orthorhombic ZnGeN2(010) with a cubic Ca(110) overlayer
functional: ML-r²SCAN+rVV10
remark: this method failed a lab check
work of separation: 2.48 J/m²

aragonite-type LaBO3(011) with a cubic CsBr(110) overlayer
functional: ML-r²SCAN+rVV10
remark: this method failed a lab check
work of separation: 0.65 J/m²

cubic ScAuSn(110) with a hexagonal WN(10-10) overlayer
functional: ML-r²SCAN+rVV10
remark: this method failed a lab check
work of separation: 1.74 J/m²

orthorhombic RuSb2(010) with a cubic PbTe(100) overlayer
functional: ML-r²SCAN+rVV10
remark: this method failed a lab check
work of separation: 0.66 J/m²

tetragonal WSi2(110) with a brownmillerite-type Ca2Al2O5(010) overlayer, coincidence cell 2
functional: ML-r²SCAN+rVV10
remark: this method failed a lab check
work of separation: 1.71 J/m²

trigonal CaZn2As2(10-11) with a tetragonal SrNb4O6(001) overlayer
functional: ML-r²SCAN+rVV10
remark: this method failed a lab check
work of separation: 0.94 J/m²

cubic PbTe(111) with a bcc Na(100) overlayer
functional: ML-r²SCAN+rVV10
remark: this method failed a lab check
work of separation: 0.82 J/m²

tetragonal NbP(103) with a monoclinic Pt5Se4(001) overlayer
functional: ML-r²SCAN+rVV10
remark: this method failed a lab check
work of separation: 1.48 J/m²

hexagonal CdSe(0001)A with a rhombohedral Bi2Se3(0001) overlayer
functional: ML-r²SCAN+rVV10
remark: this method failed a lab check
work of separation: 0.32 J/m²

monoclinic Ga4GeO8(20-1) with a trigonal SiO2(01-11) overlayer
functional: ML-r²SCAN+rVV10
remark: this method failed a lab check
work of separation: 1.52 J/m²

hexagonal Sc5Ge3(10-10) with a hexagonal MoN(11-20) overlayer
functional: ML-r²SCAN+rVV10
remark: this method failed a lab check
work of separation: 3.83 J/m²

Fm-3m NaCl(110) on Fm-3m HgPo(100)
functional: ML-r²SCAN+rVV10
remark: this method failed a lab check
work of separation: 0.36 J/m²

P-3m1 Sc2C(01-11) on P63/mmc InSe(0001)
functional: ML-r²SCAN+rVV10
remark: this method failed a lab check
work of separation: 1.43 J/m²

orthorhombic Bi2SiO5(100) with an orthorhombic Bi2SiO5(110) overlayer
functional: ML-r²SCAN+rVV10
remark: this method failed a lab check
work of separation: 1.31 J/m²

Pm-3n V3Sb(100) on P63/mmc AgAlO2(11-20)
functional: ML-r²SCAN+rVV10
remark: this method failed a lab check
work of separation: 2.85 J/m²

orthorhombic Ba2ZnSb2(011) with a rhombohedral KSmS2(10-14) overlayer
functional: ML-r²SCAN+rVV10
remark: this method failed a lab check
work of separation: 0.58 J/m²

hexagonal Ti(0001) with a trigonal Se(10-10) overlayer
functional: ML-r²SCAN+rVV10
remark: this method failed a lab check
work of separation: 4.40 J/m²

Fm-3m Rh(110) on Pnma Ca2Ge(100)
functional: ML-r²SCAN+rVV10
remark: this method failed a lab check
work of separation: 3.11 J/m²

orthorhombic ScGe2(021) with a tetragonal MoO2(101) overlayer
functional: ML-r²SCAN+rVV10
remark: this method failed a lab check
work of separation: 1.80 J/m²

I4/m Zr5Te4(110) on Fm-3m BaS(100)
functional: ML-r²SCAN+rVV10
remark: this method failed a lab check
work of separation: 0.52 J/m²

tetragonal MnF2(101) with an orthorhombic HfSi2(021) overlayer
functional: ML-r²SCAN+rVV10
remark: this method failed a lab check
work of separation: 0.84 J/m²

rhombohedral YOF(0001) with a monoclinic AlWO4(20-1) overlayer
functional: ML-r²SCAN+rVV10
remark: this method failed a lab check
work of separation: 0.55 J/m²

tetragonal InGaSb2(001) [zincblende (100)] with a rock-salt TbN(100) overlayer
functional: ML-r²SCAN+rVV10
remark: this method failed a lab check
work of separation: 0.95 J/m²

orthorhombic Ca2SiO4(110) with a cubic YSb(100) overlayer
functional: ML-r²SCAN+rVV10
remark: this method failed a lab check
work of separation: 0.84 J/m²